Learned estimates of DFT results for real and hypothetical materials (not first-principles results):

| compound | symmetry | theory | remark | result |
|---|---|---|---|---|
| AgBSe2 | Cm | ML-r2SCAN+rVV10 | - | mean electron effective mass 0.39 m_e |
| PPtSe₂O₂ | P2, no. 3 | ML-r2SCAN+U, with HSE06's ε∞ | - | static dielectric constant 8.2 |
| melt-quenched amorphous Te₀.₄₃Bi₀.₂₇La₀.₂₂W₀.₀₈Ox | - | ML-r2SCAN+rVV10 | a learned potential made the glass | density 6.48 g/cm³ |
| amorphous Se66Ti23P11 oxide | - | ML-r2SCAN+rVV10 | a learned potential made the glass | formation energy -1.71 eV/atom |